{"formula": "IrS2Sc4Se", "sg": "#10", "xc": "ML-r²SCAN+rVV10", "formation energy from the elements [eV/atom]": -1.73}
{"formula": "AlCdF6Li", "sg": "#163", "xc": "ML-DFT (r2SCAN)", "remark": "without LO-TO splitting", "highest phonon wavenumber at q = 0 (without LO–TO splitting) [cm⁻¹]": 658}
{"formula": "amorphous Ge33Si25Te19Se23 (at.%)", "xc": "an ML model of a learned potential", "density [g/cm^3]": 4.30}
{"formula": "CaPdY2", "sg": "#63", "xc": "ML-DFT (r2SCAN)", "G-modulus [GPa]": 17.9}
{"formula": "Si(001) with a LaPt5 overlayer, with segregated Ge", "xc": "ML-DFT (r2SCAN)", "interfacial energy [J m⁻²]": -0.58}
{"formula": "tin monosulfide (SnS)", "sg": "#62", "case": "S vacancy hopping, ion charge: -2, path: the easiest", "xc": "ML-r²SCAN+rVV10 on a learned potential's paths", "diffusion energy barrier [eV]": 0.64}
{"formula": "ClCu3STa4", "sg": "#160", "xc": "ML-DFT (r2SCAN)", "incompressibility [GPa]": 91}
{"formula": "ZnTe(001) with a TaV2 overlayer", "xc": "ML-r²SCAN with HSE06 band edges", "remark": "this method failed a lab check", "Schottky barrier to the conduction band [eV]": 1.43}
{"formula": "amorphous SiO2/HfO2 stack with an oxide layer whose cations are 50% gallium and 50% lanthanum", "xc": "ML-DFT (r2SCAN)", "remark": "a learned potential made the glass; this method failed a lab check; the HfO2 is largely crystalline", "threshold voltage shift [V]": -0.357}
{"formula": "Ga7Nb3Rh10(110) surface", "sg": "#71", "xc": "ML-DFT (r2SCAN)", "surface energy per unit area [J m⁻²]": 1.90}
{"formula": "GeNi3S5", "sg": "#156", "xc": "ML-r²SCAN+rVV10", "incompressibility [GPa]": 68}
{"formula": "LuO6Y3", "sg": "#148", "xc": "ML-DFT (r2SCAN)", "mean linear CTE at room temperature [×10⁻⁶ K⁻¹]": 6.2}
{"formula": "Sr4As2O(101)/BaSnO3(110) interface, fit 4", "xc": "ML-r²SCAN+rVV10 with HSE06 band edges", "VBM of the film relative to the substrate [eV]": 2.87}
{"formula": "CuNOTi", "sg": "#160", "xc": "ML-hybrid DFT (HSE06)", "estimated electronic band gap [eV]": 1.85}
{"formula": "Be3HgS3Se3Zn2", "sg": "#11", "xc": "ML-r²SCAN+rVV10", "remark": "without LO-TO splitting", "highest phonon wavenumber at q = 0 (without LO–TO splitting) [cm⁻¹]": 596}
{"formula": "amorphous B1O0.6N0.6 on Ge", "xc": "ML-r²SCAN with hybrid band edges", "remark": "a learned potential made the glass; this method failed a lab check", "CBM of the insulator relative to the semiconductor [eV]": 4.10}
{"formula": "LaNSnY2", "sg": "#123", "xc": "ML-DFT (r2SCAN)", "incompressibility [GPa]": 86}
{"formula": "R-3m YOF(0001) on R-3m NaYS2(0001)", "xc": "ML-r²SCAN+rVV10 with HSE06 band edges", "VBM of the film relative to the substrate [eV]": -2.82}
{"formula": "Ag(001) on top of BaWO4(001) (scheelite type)", "xc": "ML-r²SCAN+rVV10", "remark": "this method failed a lab check", "W_sep [J m⁻²]": 0.49}
{"formula": "Cr4LiSe5", "sg": "#87", "xc": "ML-vdW-DF-cx", "estimated electronic band gap [eV]": 0.00}
{"formula": "Rb3Se3TeV", "sg": "#62", "case": "antisite Te on the Rb sublattice", "xc": "ML-hybrid DFT (HSE06)", "remark": "further charges may be stable", "(+/0) defect level above the top of the valence band [eV]": 0.87}
{"formula": "O6Pr3V", "sg": "#206", "xc": "ML-r²SCAN+U", "remark": "4f levels left out", "estimated electronic band gap [eV]": 1.48}
{"formula": "β-Al0.5Ga1.5O3/β-Al0.25In0.25Ga1.5O3 heterojunction, strained to β-Al0.75Ga1.25O3 (010)", "xc": "an ML model of a dielectric-dependent hybrid + SOC", "remark": "this method failed a lab check", "VBM of the first layer relative to the second layer [eV]": 0.02}
{"formula": "K4FeRu4(CO3)8·8H2O", "sg": "#2", "xc": "ML-r²SCAN+U+rVV10", "G-modulus [GPa]": 13.3}
{"formula": "Ca2SiZn3", "sg": "#69", "xc": "ML-DFT (r2SCAN)", "formation energy from the elements [eV/atom]": -0.38}
{"formula": "As2K2MgSr", "sg": "#115", "xc": "ML-r²SCAN+rVV10", "electron effective mass m* [mₑ]": 0.209}
{"formula": "AlLaO12P2Sn2", "sg": "#1", "xc": "ML-hybrid DFT (HSE06)", "estimated electronic band gap [eV]": 5.08}
{"formula": "IrIn2Al3", "sg": "Cmmm", "xc": "ML-DFT (r2SCAN)", "incompressibility [GPa]": 93}
{"formula": "Ta2Se contact to single-layer MoSSe (Se side down)", "xc": "ML-r²SCAN+rVV10 with HSE06 band edges", "remark": "this method failed a lab check", "Schottky barrier to the conduction band [eV]": 0.41}
{"formula": "AuIn6Sr2", "sg": "#164", "xc": "ML-DFT (r2SCAN)", "incompressibility [GPa]": 46.8}
{"formula": "S2SrTe", "sg": "#113", "xc": "ML-r²SCAN and r²SCAN+rVV10", "ε(0)": 18.2}
{"formula": "O4SSi", "sg": "#14", "xc": "ML-DFT (r2SCAN)", "incompressibility [GPa]": 22.3}